These calculated values have been blurred a little, so none is exact.

Within approximate r²SCAN, the intergranular segregation free energy for the Cu host with Y solute at T = 450 K comes to about -1.44 eV.
Our approximate r²SCAN estimate of the intergranular segregation free energy for the Al host with Ta solute at T = 650 K is -0.6 eV.
Density functional theory with approximate r²SCAN puts the intergranular segregation free energy for Pd in Pt at 650 K at about 0.0 eV.
Approximate r²SCAN | the Pt host with Na solute at T = 550 K | intergranular segregation free energy | -0.4 eV
What does approximate r²SCAN give for the intergranular segregation free energy of Al in Pt at 750 K? about -0.06 eV.
The approximate r²SCAN functional places the intergranular segregation free energy for Pt in Co at 900 K at about -0.46 eV.
Entry for C in Al at 850 K: approximate r²SCAN intergranular segregation free energy = about -0.33 eV.
For a system consisting of the Co host with Pt solute at T = 900 K, the approximate r²SCAN intergranular segregation free energy is about -0.5 eV.
The entry for the Co host with K solute at T = 400 K records the approximate r²SCAN intergranular segregation free energy as -2.49 eV.
